* bilayer Bi2TeSe2: ML-r²SCAN+rVV10 (remark: this method failed a lab check) separation energy per unit area 0.291 J/m2
* glassy As-Te-Ge-Se (23 at.% Te, 13 at.% Ge and 4 at.% Se, balance As): ML-r²SCAN+D3 (remark: a learned potential made the glass) formation energy 0.09 eV/atom
* Fddd RuGa2(010) on Fm-3m Na2Te(111): ML-r²SCAN+rVV10 (remark: this method failed a lab check) work of separation per unit area 0.68 J/m2
* glassy titanium niobium lutetium oxide (Ti0.72Nb0.21Lu0.07O2.07): ML-DFT (r2SCAN) (remark: a learned potential made the glass) static relative permittivity 28.7
* CaPt5B2 (Immm), (100) surface: ML-DFT (r2SCAN) electron work function 4.56 eV
* glassy Cu-Te-N (25 at.% Te and 9 at.% N, balance Cu): ML-DFT (r2SCAN) (remark: a learned potential made the glass) gravimetric density 6.96 g/cc
* Na2Cd(CN2)2 (P-3m1, no. 164): ML-hybrid DFT (HSE06) formation enthalpy -0.24 eV/atom
* AlGaAs2(110) with an YGe overlayer: ML-DFT (r2SCAN) γ_int -0.32 J/m2